Machine-learning estimates, not calculations

{"compound": "Ag2SeO4(011) (Fddd) with a Zn2SnO4(010) (Imma) [spinel (110)] overlayer", "method": "estimated r2SCAN+rVV10", "ideal work of separation [J m⁻²]": 1.25}
{"compound": "Cmce Ga(100) on R-3m Bi3Se4(0001)", "method": "estimated r2SCAN+rVV10", "ideal work of separation [J m⁻²]": 0.44}